Please note that all values here are machine-learned estimates of the indicated method's results, not actual calculations or measurements. Some random noise has been added.

Evaluating the interfacial work of separation for C-terminated WC(0001) covered first with 6.3 chlorine atoms per square nanometre and then with Ca(111) (remark: not checked against measurements) with ML-predicted r2SCAN gives 4.5 J/m².
For a Nb–Ru defect pair (Nb_{Si}–Ru_{Si}) in Si, the pairing energy (positive if bound) for neutral pair from neutral constituents at the ML-predicted HSE06 level of theory is 2.0 eV.
The short answer is that the ML-predicted HSE06 interstitial binding energy (relative to the existing neutral cluster and a distant neutral interstitial, positive if bound) for interstitial sodium added to a vacant site bordered by three Sb in substitutional positions in elemental silicon-I is 1.5 eV.
For a system consisting of the S_Si substitutional defect at the plane of contact between CaGe and Si(001) (remark: an idealized interface), the ML-predicted r2SCAN energy of segregation (dopant at the optimal interface site minus dopant in the semiconductor) is -2.6 eV.
When the hafnium-iron pair (Hf_Si–Fe_i) in zinc-blende Si0.5Ge0.5 (F-43m, #216, alloy with ordered site occupancy) is treated with ML-predicted HSE06, the Eb for neutral defects (energy cost of separating the pair) is about 0.7 eV.
Next is In(101) on BaWO4(001) with sulfur impurities at 3.7e14 cm⁻² between them (remark: this method failed a lab check: a work of adhesion's change between two substrates), where ML-predicted r2SCAN+rVV10 puts the separation energy per unit area (after relaxation, impurity kept on the side that minimizes the energy) at 0.44 J/m².
Applied to an interstitial vanadium atom at the interface of a-La2O3 on Si(001) (remark: an idealized interface; a learned potential made the glass), ML-predicted r2SCAN gives the interface segregation energy as 0.1 eV.
Question: For the Pt(111)-on-corundum-structured In2O3(11-20) interface carrying 9.8 atoms of phosphorus per square nanometre (remark: this method failed a lab check: a work of adhesion's change between two substrates), what is the relaxed film-substrate work of separation in ML-predicted r2SCAN+rVV10? Answer: 1.3 J/m².
The ML-predicted HSE06 result for the pair dissociation energy (energy needed to split the neutral pair into isolated neutral defects) of the 1NN complex of an adsorbed tungsten atom with gallium occupying one Mo site in 1L-MoS2 is 2.54 eV.
For one platinum atom in an interstitial position at the Mo3Ga/Si(001) interface (remark: an idealized interface), ML-predicted r2SCAN gives the segregation energy (best interface site versus semiconductor bulk, negative values favour pile-up) as -2.6 eV.
For a system consisting of the BaGe6/Si(001) heterointerface hosting gallium on the Si sublattice (remark: an idealized interface), the ML-predicted r2SCAN dopant segregation energy (positive if the dopant prefers the semiconductor interior to every interface site) is -1.2 eV.
The entry for the sulfur-on-Si substitution at an interface site in the YTe/Si(111) stack (remark: an idealized interface) records the ML-predicted r2SCAN bulk-to-interface transfer energy (dopant energy at the best interface site minus that in the semiconductor) as -2.8 eV.
